Estimates for ideal, clean interfaces

1. Cu2ZnSnS4(001) on an InGaP2(001) [zincblende (100)] substrate: surrogate r2SCAN+rVV10 W_sep 1.91 J m⁻²
2. KLaO2(10-14) on a ferroelectric orthorhombic ZrO2(100) substrate: surrogate r2SCAN+rVV10 W_sep 1.27 J m⁻²
3. FePd(101) on a CdP2(110) substrate: surrogate r2SCAN+rVV10 (remark: this method failed a lab check: work of separation) W_sep 1.68 J m⁻²
4. ScS(100) on an AuI(001) substrate: surrogate r2SCAN+rVV10 (remark: this method failed a lab check: work of separation) W_sep 0.44 J m⁻²
5. NbIr(100) on a Zr5Ge3(10-10) substrate: surrogate r2SCAN+rVV10 W_sep 4.88 J m⁻²
6. YIr2(110) on a Ca2PI(0001) substrate: surrogate r2SCAN+rVV10 (remark: this method failed a lab check: work of separation) W_sep 0.7 J m⁻²
7. VN(100) on a Hf5Si3(0001) substrate: surrogate r2SCAN+rVV10 W_sep 2.32 J m⁻²
8. Ge2As2Te5(0001) on a NiCl2(0001) substrate: surrogate r2SCAN+rVV10 W_sep 0.25 J m⁻²
9. HoS(100) on an AlNbO4(20-1) substrate: surrogate r2SCAN+rVV10 (remark: this method failed a lab check: work of separation) W_sep 0.87 J m⁻²
10. P-3m1 Ag2F(01-11) on F-43m AlSb(110): surrogate r2SCAN+rVV10 (remark: this method failed a lab check: work of separation) W_sep 1.77 J m⁻²
11. GdTaO4(010) on a monoclinic Ga2O3(100) substrate: surrogate r2SCAN+rVV10 W_sep 0.59 J m⁻²
12. LuS(100) on a CaGe2O5(010) substrate: surrogate r2SCAN+rVV10 (remark: this method failed a lab check: work of separation) W_sep 1.22 J m⁻²
13. C2/c Ta2O5(100) on R-3 ZnPtF6(01-12): surrogate r2SCAN+rVV10 W_sep 0.82 J m⁻²
14. PtCoO2(0001) on a Pa(110) substrate: surrogate r2SCAN+rVV10 W_sep 7.15 J m⁻²
15. CaCl2(100) on a ZnIn2Te4(100) substrate: surrogate r2SCAN+rVV10 W_sep 0.34 J m⁻²
16. Nb4N5(001) on a FeRh(100) substrate: surrogate r2SCAN+rVV10 W_sep 2.84 J m⁻²